Surrogate-model predictions

Task: estimate the surrogate r2SCAN+rVV10 result for orthorhombic Mg$_{2}$PN$_{3}$(100) deposited on tetragonal FeF$_{2}$(101).
Answer: work of interfacial separation 2.09 J/m²